Learned estimates of DFT results (not calculations):

With ML-r2SCAN+rVV10, we obtain for glassy As–Sb–B–Se (38 at.% As, 19 at.% Sb, 13 at.% B and 30 at.% Se) (remark: a learned potential made the glass) a ρ of 4.77 g/cc.
Calculations on trigonal tellurium (10-10) covered by trigonal Ho<sub>2</sub>O<sub>2</sub>Se (01-11) with ML-r2SCAN+rVV10 with HSE06 band edges (remark: 4f levels left out) yield a valence band lineup (Ho<sub>2</sub>O<sub>2</sub>Se measured from Te) of -0.58 eV.
Calculations on Fm-3m LiI(100) on P63/mmc Mg(0001) with ML-r2SCAN+rVV10 (remark: this method failed a lab check) yield a work of separation W<sub>sep</sub> of 0.34 J m-2.
Calculations on a rhenium/silicon (111) Schottky contact, with segregated As with ML-r2SCAN yield an interfacial energy of 0.80 J m-2.
Calculations on Co3SiBi3As (P-43m) with ML-r2SCAN yield a shear modulus of 31.1 GPa.
With ML-r2SCAN, we obtain for a Hf<sub>3</sub>W/amorphous silica stack (remark: a learned potential made the glass) an unrelaxed work of adhesion of 3.27 J m-2.
Calculations on Ni(001) on CaCO3(10−14) (calcite structure) with ML-r2SCAN+rVV10 (remark: this method failed a lab check) yield a work of separation W<sub>sep</sub> of 0.87 J m-2.
Calculations on P63/mmc Tl(0001) on Pa-3 RuSe2(100) with ML-r2SCAN+rVV10 with HSE06 band edges (remark: this method failed a lab check) yield a Schottky barrier Φ<sub>n</sub> of -0.06 eV.
Calculations on the (100) surface of LiAsWO6 (P42nm) with ML-r2SCAN yield an ionization potential of 8.46 eV.
Calculations on Sr2Pt7ZnP3 (I-4m2) with ML-r2SCAN yield a bulk elastic modulus of 154 GPa.
Calculations on Ca<sub>2</sub>Ag<sub>2</sub>Ga (C2/m) with ML-r2SCAN yield an enthalpy of formation of -0.34 eV per atom.
Calculations on a neutral barium vacancy (VBa) in BaNa<sub>6</sub>LaMgCdSb<sub>5</sub> (C2/m) (Ba-rich growth conditions) with ML-r2SCAN+rVV10 yield an E<sub>f</sub> of 4.19 eV.
Calculations on amorphous SiO2/HfO2 with an oxide layer of 50% Be and 50% Ta with ML-r2SCAN (remark: a learned potential made the glass; this method failed a lab check; the HfO2 is largely crystalline) yield a threshold voltage shift of 0.017 V.
With an ML model of the study of adsorption in HSE06 (starting from r2SCAN's structures), we obtain for the (11-2) surface of CuGa5 (C2/m) a HSE06 adsorption energy of H of 0.24 eV.
With ML-r2SCAN, we obtain for Be<sub>6</sub>Si<sub>4</sub>Ni<sub>5</sub>Ir<sub>5</sub> (R-3m) a shear modulus of 98 GPa.
With ML-r2SCAN, we obtain for Ru alloyed with Sc (T = 400 K) a GB segregation free energy of -0.62 eV.
Calculations on Ti<sub>5</sub>Se<sub>4</sub> (I4/m) with ML-r2SCAN yield an electrical resistivity at 300 K of 129 μΩ·cm.
Calculations on InAs/In0.125Al0.875As0.125Sb0.875 on GaSb(001) with ML-HSE06 + SOC (remark: this method failed a lab check) yield a valence band lineup (InAs measured from In<sub>0.125</sub>Al<sub>0.875</sub>As<sub>0.125</sub>Sb<sub>0.875</sub>) of -0.21 eV.
Calculations on VCr<sub>2</sub>Cu<sub>2</sub>F<sub>13</sub> (P3m1) with ML-HSE06 yield an estimated band-gap energy of 0.81 eV.
Calculations on melt-quenched amorphous Fe–Co–B (63 at.% Fe, 26 at.% Co and 11 at.% B) with ML-r2SCAN (remark: a learned potential made the glass) yield an E<sub>form</sub> of 0.05 eV per atom.
With ML-r2SCAN+rVV10, we obtain for C5H12CuIN2S (P-1) an estimated band-gap energy of 2.97 eV.
With ML-HSE06 + SOC, we obtain for the junction between In<sub>0.125</sub>Ga<sub>0.875</sub>As<sub>0.875</sub>P<sub>0.125</sub> and AlAs<sub>0.9375</sub>P<sub>0.0625</sub> on InP(001) (remark: this method failed a lab check) a conduction band lineup (AlAs<sub>0.9375</sub>P<sub>0.0625</sub> measured from In<sub>0.125</sub>Ga<sub>0.875</sub>As<sub>0.875</sub>P<sub>0.125</sub>) of 0.40 eV.
With ML-r2SCAN and r2SCAN+rVV10, we obtain for Cs<sub>2</sub>KUTe<sub>6</sub>Se<sub>6</sub> (C2) an ε(0) of 13.4.
Calculations on Ba<sub>2</sub>Y<sub>2</sub>S<sub>5</sub> (P2<sub>1</sub>/m) with ML-r2SCAN (remark: without LO-TO splitting) yield an ω<sub>max</sub>(Γ) of 328 cm-1.
Calculations on Ba<sub>3</sub>PdAs<sub>2</sub> (Pnma) with ML-r2SCAN+rVV10 yield an effective mass of electrons of 0.68 m₀.
Calculations on glassy Si<sub>0.52</sub>La<sub>0.39</sub>Sr<sub>0.09</sub>O<sub>x</sub> with an ML model of a learned potential yield a ρ of 4.28 g/cc.
Calculations on antisite antimony on the sulfur sublattice (SbS) in Ca<sub>4</sub>BiSbS (Cmcm) (in the growth regime where the defect forms most readily) with ML-r2SCAN+rVV10 with HSE06 band edges (remark: further charges may be stable) yield an energy of defect formation with the Fermi level at the gap centre of 1.08 eV.
Calculations on amorphous B<sub>0.9</sub>Sc<sub>0.1</sub>O<sub>1.5</sub> in contact with gallium nitride with ML-r2SCAN with hybrid band edges (remark: a learned potential made the glass; this method failed a lab check) yield a conduction band lineup (B<sub>0.9</sub>Sc<sub>0.1</sub>O<sub>1.5</sub> measured from GaN) of 4.42 eV.
With ML-r2SCAN+rVV10, we obtain for Rh(111) on NbC(110) (rock salt structure) (remark: this method failed a lab check) a work of separation W<sub>sep</sub> of 4.91 J m-2.
Calculations on SiRhSn (P-62m) with ML-r2SCAN yield an electrical resistivity at 300 K of 29.7 μΩ·cm.
Calculations on Be<sub>2</sub>Nb<sub>2</sub>O<sub>7</sub> (P-1) with ML-r2SCAN yield an effective mass of electrons of 2.9 m₀.
Calculations on glassy B<sub>0.4</sub>Zn<sub>0.31</sub>Hf<sub>0.29</sub>O<sub>x</sub> with ML-r2SCAN+rVV10 (remark: a learned potential made the glass) yield a ρ of 5.78 g/cc.